Read every value below as a machine-learned estimate of what the stated method would give, not as a calculation or measurement. Some random noise has been added.

Within ML-estimated HSE06, the neutral complex binding energy for a defect pair in Si with a single Te atom replacing Si next to interstitial Nb comes to 0.5 eV.
According to ML-estimated HSE06, the pair binding energy (energy of the isolated neutral defects minus that of the neutral pair) for a pair of adjacent defects in Si (Fd-3m) comprising the Pt_i defect and Ag on the Si sublattice equals 1.8 eV.
The entry for the defect in Si (Fd-3m) made by adding an interstitial B atom to the vacancy-dopant cluster Al4V records the ML-estimated HSE06 capture energy (drop in energy on adding one neutral interstitial to the neutral cluster) as 3.31 eV.
In this work, the binding energy (separated minus paired, all defects neutral) for a defect pair in germanium with the Mg-on-Ge substitution next to a single Ru atom replacing Ge at the ML-estimated HSE06 level is 1.2 eV.
Here the defect-pair binding energy (all species neutral, positive for attraction) for O substituting for Si with the Co_Si substitutional defect as its nearest neighbour in SiGe (F-43m) is given by ML-estimated HSE06 as 0.94 eV.
We consider germanium with an interstitial vanadium atom sitting right next to one W atom in place of a host Ge atom, for which the ML-estimated HSE06 complex binding energy (sum of the two neutral formation energies minus that of the neutral pair) is about 2.4 eV.
The defect binding energy (pair and separate parts all uncharged, positive means bound) that ML-estimated HSE06 assigns to a substitutional Sr atom and a single Ag atom replacing Ge in adjacent positions in the germanium lattice is about 1.98 eV.
Our ML-estimated HSE06 estimate of the pair binding energy (energy of the isolated neutral defects minus that of the neutral pair) for SiGe, ordered as zinc blende (the real alloy is random) containing one Hf atom in an interstitial position and substitutional Au on the Ge site as nearest neighbours is about 2.6 eV.
The ML-estimated HSE06 defect-pair binding energy for Si containing S on a host lattice site and Ti at a site normally held by Si as nearest neighbours (remark: all defects neutral) is about 2.34 eV.
Evaluating the neutral-pair binding energy (positive when the pair is more stable than its separate neutral parts) for the Ga-on-Ge substitution and interstitial Cr on neighbouring sites in SiGe, ordered as zinc blende (the real alloy is random) with ML-estimated HSE06 gives 1.3 eV.
Density functional theory with ML-estimated HSE06 puts the attachment energy (one extra neutral interstitial joining a neutral cluster, positive if bound) for a dopant-vacancy complex of composition Sb2V in Ge (Fd-3m) with an extra Ti atom between lattice sites attached at 2.12 eV.
With the ML-estimated HSE06 functional, the capture energy (drop in energy on adding one neutral interstitial to the neutral cluster) for a complex of one vacancy and one Si on adjoining lattice sites in germanium after capturing interstitial Ru works out to 4.21 eV.
If ML-estimated HSE06 is used for a cluster of one Te and one Ga substituted next to a vacancy in Ge, the resulting overall cluster binding energy (all species neutral, positive when more stable than the fully separated parts) is 3.64 eV.
